Source of all values: a machine-learned model estimating the named method's output, not calculations or measurements. Some random noise has been added.

The ML-predicted r2SCAN meta-GGA result for the bulk-to-interface segregation energy of the N_Si substitutional defect at the interface that Si(001) forms with a-Zr$_{0.9}$Y$_{0.1}$O$_{1.95}$ (remark: an idealized interface; a learned potential made the glass) is -1.4 eV.
For the Nb interstitial bound to the InV cluster in diamond cubic Si (remark: all defects neutral), ML-predicted HSE06 hybrid DFT gives the interstitial-to-cluster binding energy as about 2.3 eV.
For the segregation energy for interstitial Pd located at the Si(110)/Lu boundary (remark: an idealized interface), the ML-predicted r2SCAN meta-GGA value is -2.7 eV.
This section concerns the interface between Au(001) and HfSiO$_{4}$(100) containing 2.6 atoms of C per square nanometre (remark: not checked against measurements), whose relaxed work of separation in ML-predicted r2SCAN meta-GGA is about 0.2 J m-2.
Checked the ML-predicted HSE06 hybrid DFT E_b (neutral defects, positive means attraction) for Ni on Zn's site next to interstitial S in zinc-blende ZnS (F-43m) and got 2.7 eV.
For a system consisting of the Pd-Zr pair (Pd_{In}–Zr_{i}) in bixbyite In2O3 (Ia-3, #206), the ML-predicted HSE06 hybrid DFT pair binding energy (neutral pair from neutral constituents, > 0 is attractive) is 3.50 eV.
Within the ML-predicted r2SCAN meta-GGA approximation, the work of separation after relaxation for the Pd(001)/RuO$_{2}$(110) junction incorporating 0.85 ML of H (remark: not checked against measurements) takes the value 0.8 J m-2.
Going by ML-predicted HSE06 hybrid DFT, the binding energy (positive = bound) for neutral pair from neutral constituents for Te on the S site neighboring vanadium on the W site in 2H-tungsten disulfide should be 0.19 eV.
Note on one Al atom in place of a host Si atom at the boundary between Si(110) and a film of CaSi (CrB type) (remark: an idealized interface): interfacial segregation energy with ML-predicted r2SCAN meta-GGA is -0.28 eV.
Checked the ML-predicted HSE06 hybrid DFT pair binding energy (isolated defects minus complex) for neutral pair from neutral constituents for a nearest-neighbor Be(Ge)–C(Ge) pair in α-Ge and got about 0.2 eV.
